ML estimates for real and hypothetical materials (not calculations):

Compound; Theory; Remark; Ideal work of separation (W_sep) [J m-2]
Fm-3m Na2S(111) on Imma SiB3(100); ML-r²SCAN+rVV10; this method failed a lab check; 1.11
cubic LaPd3(111) on chalcopyrite AgGaTe2(101); ML-r²SCAN+rVV10; this method failed a lab check; 1.56
cubic Fe(110) on hexagonal FeSn(0001); ML-r²SCAN+rVV10; this method failed a lab check; 4.24
rhombohedral Bi3Se4(0001) on NaCl-type TbAs(100); ML-r²SCAN+rVV10; this method failed a lab check; 0.58
orthorhombic CuTe(001) on cubic ZnS(110); ML-r²SCAN+rVV10; this method failed a lab check; 0.26
Im-3m Ta(100) on I-42m V3S(110); ML-r²SCAN+rVV10; this method failed a lab check; 4.00
SiO2(101) [P41212] on orthorhombic RuP2(101); ML-r²SCAN+rVV10; this method failed a lab check; 2.00
hexagonal Pd2Ge(10-10) on hexagonal AlN(11-20); ML-r²SCAN+rVV10; this method failed a lab check; 1.93
P4/mmm FeNi(100) on P21212 Pd7Se4(110); ML-r²SCAN+rVV10; this method failed a lab check; 3.39
cubic K2O(111) on tetragonal ZnP2(001); ML-r²SCAN+rVV10; this method failed a lab check; 0.57
rhombohedral Pt3Te4(0001) on hexagonal CdSe(11-20); ML-r²SCAN+rVV10; this method failed a lab check; 0.33
Pm-3m NbRh3(111) on P31c Si3N4(10-10); ML-r²SCAN+rVV10; this method failed a lab check; 3.19
rhombohedral RbTbS2(10-11) on hexagonal CdS(10-10); ML-r²SCAN+rVV10; this method failed a lab check; 0.53
orthorhombic Pt2Ge3(100) on trirutile MgSb2O6(101); ML-r²SCAN+rVV10; this method failed a lab check; 1.62
hexagonal LaBr3(10-10) on tetragonal TaRu(111); ML-r²SCAN+rVV10; this method failed a lab check; 1.00
full-Heusler Co2FeAl(100) on cubic ZnTe(111)B, lattice match 2; ML-r²SCAN+rVV10; this method failed a lab check; 2.12